ML estimates for known or invented materials (not simulated directly).

single-layer MoSi<sub>2</sub>N<sub>4</sub> in contact with niobium diselenide / ML-r2SCAN+rVV10 with HSE06 band edges (remark: this method failed a lab check) / electron barrier 1.90 eV
single-layer antimony telluride in contact with CuZn(110) / ML-r2SCAN+rVV10 with HSE06 band edges (remark: this method failed a lab check) / electron barrier -0.29 eV
single-layer WSSe (S side down) in contact with zirconium silicon telluride / ML-r2SCAN+rVV10 with HSE06 band edges (remark: this method failed a lab check) / electron barrier 0.94 eV
single-layer tin monosulfide in contact with Ta<sub>2</sub>Se / ML-r2SCAN+rVV10 with HSE06 band edges (remark: this method failed a lab check) / electron barrier 0.86 eV
single-layer zirconium disulfide in contact with tin(100) / ML-r2SCAN+rVV10 with HSE06 band edges (remark: this method failed a lab check) / electron barrier 0.32 eV
single-layer gallium(II) sulfide in contact with cobalt(10-10) / ML-r2SCAN+rVV10 with HSE06 band edges (remark: this method failed a lab check) / electron barrier 0.66 eV
single-layer platinum ditelluride in contact with hafnium(0001) / ML-r2SCAN+rVV10 with HSE06 band edges (remark: this method failed a lab check) / electron barrier 1.01 eV
single-layer WSi<sub>2</sub>N<sub>4</sub> in contact with hafnium(10-10) / ML-r2SCAN+rVV10 with HSE06 band edges (remark: this method failed a lab check) / electron barrier 0.28 eV